A fitted model's guesses for real and hypothetical materials (not calculations):

[ML-HSE06, on the structure from r2SCAN+rVV10] Al₄Cd₄Ag₂Ge₂Te₁₃ in P321, no. 150: electronic permittivity in HSE06 = 8.4
[ML-r2SCAN] ScRu₆Al₅ in Immm, no. 71: bulk modulus = 207 GPa
[ML-r2SCAN+rVV10] amorphous La45Si45Ta10 oxide (remark: a learned potential made the glass): Young's modulus = 77 GPa
[ML-r2SCAN] Ag2GaCo2 in R-3m: formation energy = 0.06 eV per atom
[ML-HSE06] a-Ge₄₅Te₃₂Ga₂₃ (remark: a learned potential made the glass): predicted gap without tail states = 1.55 eV
[ML-r2SCAN] crystalline Zr₃AlC₄ gate on a-HfO₂, interfacial oxygen 4.5 nm⁻² (remark: a learned potential made the glass; this method failed a lab check): effective work function = 3.55 eV
[ML-HSE06] NaSr₄CuO₄(CO₃)₂ in I4̄2m, no. 121: electronic permittivity = 3.12
[ML-r2SCAN+rVV10] TaCu₅GeTe₅S₂ (0 0 1) surface in P1, no. 1: surface energy = 0.42 J/m²
[ML-r2SCAN+rVV10] BeAl₂SiN₄ (1 0 2) surface in I4̄2m, no. 121: ionization potential = 5.54 eV
[ML-r2SCAN with HSE06's shift] a-Si₀.₇₅Al₀.₂Sr₀.₀₅O₀.₈₇N₀.₆₅ (remark: a learned potential made the glass; this method failed a lab check): predicted Tauc gap = 5.28 eV
[ML-HSE06] BiNiNbO₅ in P1̄, no. 2: predicted band gap = 3.94 eV
[ML-r2SCAN] TaW₃Co₄ in Pmm2, no. 25: bulk modulus = 263 GPa
[ML-r2SCAN] Th₇SnO₁₆ in R3̄, no. 148, neutral v_{O} center, O-rich growth conditions: formation energy = 4.71 eV
[ML-r2SCAN+rVV10] amorphous Sn69Ba31 oxide (remark: a learned potential made the glass): density = 5.99 g/cm³
[ML-r2SCAN] Na₂Mg₄TiBi₂At₂O₁₅ in P1̄, no. 2: predicted band gap = 2.22 eV
[ML-r2SCAN+rVV10 with HSE06 band edges] cubic BAs (100) deposited on orthorhombic Sr₃P₄ (100): valence offset (film less substrate) = 0.51 eV